## bismuth(III) carbonate (Bi2(CO3)3) [Cm], oxygen vacancy hopping, ion charge: -2, path: the easiest
ML-r2SCAN on a learned potential's paths results
migration energy barrier: 0.51 eV

## NaMg2AlSe4 [I-42m], Na migration by the interstitial mechanism, charge: 1, path: the easiest
ML-HSE06 on a learned potential's paths results
migration energy barrier: 0.23 eV

## La5YIn4 [P4/mmm], yttrium vacancy hopping, path: the easiest
ML-r2SCAN on a learned potential's paths results
migration energy barrier: 1.10 eV

## Pd2SiS4 [P4/nmm], sulfur interstitial migration, path: the easiest
ML-HSE06 on a learned potential's paths results
migration energy barrier: 0.73 eV

## BeZn3Ge6Te13 [I-42m], zinc vacancy hopping, ion charge: 2, path: the easiest
ML-r2SCAN on a learned potential's paths results
migration energy barrier: 1.03 eV

## cadmium selenide (CdSe) [F-43m], cadmium interstitial migration, ion charge: 2, path: the easiest
ML-r2SCAN+rVV10 on a learned potential's paths results
migration energy barrier: 0.49 eV

## copper (Cu) [P6/mmm], copper vacancy hopping, path: the easiest
ML-r2SCAN on a learned potential's paths results
migration energy barrier: 0.71 eV

## lutetium niobate (LuNbO4) [C2/c], lutetium vacancy hopping, ion charge: 3, path: the easiest
ML-r2SCAN on a learned potential's paths results
migration energy barrier: 3.20 eV